Estimates for ideal, clean interfaces

Pm-3m SrMg(111) on R-3m NiCl2(0001)
functional: surrogate r²SCAN+rVV10
remark: this method failed a lab check: work of separation
ideal work of separation (W_sep): 0.47 J/m2

Fm-3m TaC(100) on Pa-3 MgSe2(100)
functional: surrogate r²SCAN+rVV10
remark: this method failed a lab check: work of separation
ideal work of separation (W_sep): 0.9 J/m2

Pnma BiF3(101) on Pnma MoO3(100)
functional: surrogate r²SCAN+rVV10
ideal work of separation (W_sep): 0.18 J/m2

Cmc21 MoP2(010) on P6/mmm YCu5(10-10)
functional: surrogate r²SCAN+rVV10
ideal work of separation (W_sep): 2.86 J/m2

Mg(0001) on Ti-ended TiB2(0001) (aluminium diboride structure)
functional: surrogate r²SCAN+rVV10
remark: this method has passed no lab check, and failed one on pairs that react
separation work: 2.74 J/m2

Pnma Ni2Ge(101) on P42/mnm MgF2(101)
functional: surrogate r²SCAN+rVV10
remark: this method failed a lab check: work of separation
ideal work of separation (W_sep): 0.46 J/m2

Fm-3m NbN(100) on I-42d AgAlSe2(110)
functional: surrogate r²SCAN+rVV10
remark: this method failed a lab check: work of separation
ideal work of separation (W_sep): 1 J/m2

Li(110) on TiO2(001) (anatase structure)
functional: surrogate r²SCAN+rVV10
remark: this method failed a lab check: a work of adhesion's change between two substrates
separation work: 2.16 J/m2

Im-3m Fe(110) on Pca21 ZrO2(100)
functional: surrogate r²SCAN+rVV10
remark: this method failed a lab check: work of separation
ideal work of separation (W_sep): 1.88 J/m2

P63/mcm Zr5Si3(10-10) on Fm-3m KBr(110)
functional: surrogate r²SCAN+rVV10
remark: this method failed a lab check: work of separation
ideal work of separation (W_sep): 0.79 J/m2

P6/mmm ThNi2(10-11) on P6422 TaSi2(10-10)
functional: surrogate r²SCAN+rVV10
ideal work of separation (W_sep): 3.64 J/m2

P63/mmc Be(10-10) on Fm-3m HfO2(111)
functional: surrogate r²SCAN+rVV10
remark: this method failed a lab check: work of separation
ideal work of separation (W_sep): 0.97 J/m2

I41/amd MoB(001) on I4/mmm SrO2(001)
functional: surrogate r²SCAN+rVV10
remark: this method failed a lab check: work of separation
ideal work of separation (W_sep): 1.68 J/m2

R-3m PtCoO2(11-20) on P-3m1 Sc2C(0001)
functional: surrogate r²SCAN+rVV10
ideal work of separation (W_sep): 4.32 J/m2

F-43m AlSb(110) on R-3c LaAlO3(11-20)
functional: surrogate r²SCAN+rVV10
ideal work of separation (W_sep): 1.28 J/m2

P6322 BaAl2O4(0001) on R-3 NiTiO3(0001)
functional: surrogate r²SCAN+rVV10
ideal work of separation (W_sep): 3.5 J/m2